Compound & Space group & System & Theory & Remark & Result \\
\hline
In$_{2}$Te$_{3}$ & I4$_{1}$md, No. 109 & Ca-for-In substitution, in the growth that favours it most & ML-r2SCAN+rVV10 with HSE06 band edges & further charges may be stable & formation energy with Fermi level in mid gap 1.08 eV \\
ordered ZnTe$_{0.125}$Se$_{0.875}$ & F$\bar{4}$3m, No. 216 & Sb-for-Se substitution, in the growth that favours it most & ML-r2SCAN with HSE06 band edges & further charges may be stable & formation energy with Fermi level in mid gap 0.89 eV \\
SrCu$_{6}$Si$_{2}$Se$_{8}$ & Pbcm, No. 57 & P-for-Se substitution, in the growth that favours it most & ML-r2SCAN with HSE06 band edges & further charges may be stable & formation energy with Fermi level in mid gap 0.62 eV \\
CsHf$_{4}$O$_{7}$N & C2/c, No. 15 & vacant Hf site, in the growth that favours it most & ML-r2SCAN with HSE06 band edges & further charges may be stable & formation energy with Fermi level in mid gap 5.25 eV \\
cubic perovskite SrSiO$_{3}$ & - & La-for-Sr substitution & an ML model of the study of a defect (r2SCAN, against HSE06's band edges, with one trapped carrier's self-interaction removed) & further charges may be stable & defect's formation energy in mid-gap, under the growth that favours it -1.17 eV \\
wurtzstannite Cu$_{2}$ZnSnS$_{4}$ & - & Mg-for-Cu substitution, in the growth that favours it most & ML-r2SCAN with HSE06 band edges & further charges may be stable & formation energy with Fermi level in mid gap 0.57 eV \\
Lu$_{5}$GaS$_{9}$ & P$\bar{1}$, No. 2 & In-for-Ga substitution, in the growth that favours it most & ML-r2SCAN with HSE06 band edges & further charges may be stable & formation energy with Fermi level in mid gap 0.33 eV \\
ZnGa2O4 & P42/mbc & Ge on Ga's site, in the growth that favours it most & ML-r2SCAN with HSE06 band edges & further charges may be stable & formation energy with Fermi level in mid gap -0.74 eV \\
Gd2SnSiP4 & I-4 & Sn on Gd's site, in the growth that favours it most & ML-r2SCAN with HSE06 band edges & further charges may be stable & formation energy with Fermi level in mid gap 0.85 eV \\
ZnGa$_{2}$SiAs$_{4}$ & I$\bar{4}$2m, No. 121 & Al-for-Zn substitution, in the growth that favours it most & ML-r2SCAN with HSE06 band edges & further charges may be stable & formation energy with Fermi level in mid gap 0.39 eV \\
LiGeBO$_{4}$ & I$\bar{4}$, No. 82 & N-for-O substitution, in the growth that favours it most & ML-r2SCAN with HSE06 band edges & further charges may be stable & formation energy with Fermi level in mid gap 2.91 eV \\
GaTeCl & Pnma & Se on Cl's site & an ML model of the study of a defect (r2SCAN+rVV10, against HSE06's band edges) & further charges may be stable & defect's formation energy in mid-gap, under the growth that favours it 0.92 eV \\
AgTeO$_{3}$ & P2$_{1}$/m, No. 11 & B-for-O substitution & an ML model of the study of a defect (r2SCAN, against HSE06's band edges) & further charges may be stable & defect's formation energy in mid-gap, under the growth that favours it 6.59 eV \\
Ba$_{2}$V$_{2}$O$_{7}$ & P$\bar{1}$, No. 2 & Mo-for-vanadium substitution & an ML model of the study of a defect (r2SCAN, against HSE06's band edges) & further charges may be stable & defect's formation energy in mid-gap, under the growth that favours it -0.70 eV \\
HfTiO4 & C2/c & interstitial H & an ML model of the study of a defect (r2SCAN, against HSE06's band edges, with one trapped carrier's self-interaction removed) & further charges may be stable & defect's formation energy in mid-gap, under the growth that favours it 0.41 eV \\
LiGa$_{2}$AsSe$_{2}$ & I$\bar{4}$m2, No. 119 & Li-on-Ga antisite, in the growth that favours it most & ML-r2SCAN+rVV10 with HSE06 band edges & further charges may be stable & formation energy with Fermi level in mid gap 1.41 eV \\
Be$_{4}$PoTe$_{3}$ & I$\bar{4}$2m, No. 121 & S at an interstitial site & an ML model of the study of a defect (r2SCAN, against HSE06's band edges) & further charges may be stable & defect's formation energy in mid-gap, under the growth that favours it 3.27 eV \\
alpha-Mg$_{2}$C$_{3}$ & - & B-for-C substitution, in the growth that favours it most & ML-r2SCAN with HSE06 band edges & further charges may be stable & formation energy with Fermi level in mid gap 0.42 eV \\
Rb$_{2}$Sc$_{4}$O$_{7}$ & P$\bar{3}$1m, No. 162 & Rb-on-Sc antisite, in the growth that favours it most & ML-r2SCAN with HSE06 band edges & further charges may be stable & formation energy with Fermi level in mid gap 2.25 eV \\
Cu$_{2}$HgSiTe$_{2}$S$_{2}$ & C2, No. 5 & Tm-for-Hg substitution, in the growth that favours it most & ML-r2SCAN with HSE06 band edges & further charges may be stable & formation energy with Fermi level in mid gap 1.56 eV \\
SrCa$_{2}$O$_{3}$ & P$\bar{3}$m1, No. 164 & Li at an interstitial site & an ML model of the study of a defect (r2SCAN, against HSE06's band edges, with one trapped carrier's self-interaction removed) & further charges may be stable & defect's formation energy in mid-gap, under the growth that favours it 0.16 eV \\
BaAl$_{2}$GeS$_{6}$ & P1, No. 1 & Ni-for-Al substitution & an ML model of the study of a defect (r2SCAN+rVV10, against HSE06's band edges, with one trapped carrier's self-interaction removed) & further charges may be stable & defect's formation energy in mid-gap, under the growth that favours it 0.69 eV \\
GdSiBO$_{5}$ & P2$_{1}$/c, No. 14 & Sc-for-Si substitution, in the growth that favours it most & ML-r2SCAN with HSE06 band edges & further charges may be stable & formation energy with Fermi level in mid gap 0.98 eV \\
SrBi$_{2}$O$_{4}$ & P2$_{1}$/c, No. 14 & interstitial O, in the growth that favours it most & ML-r2SCAN with HSE06 band edges & further charges may be stable & formation energy with Fermi level in mid gap 1.07 eV \\